ML-r2SCAN+rVV10 predicts that Fm-3m Rb2S(110) on Fd-3m La2Hf2O7(110) has a minimum atom–atom distance between film and substrate of 2.6 angstrom.
ML-r2SCAN+rVV10 predicts that a W2C(010)/HfS3(001) junction, fit 2 has a minimum atom–atom distance between film and substrate of 2.3 angstrom.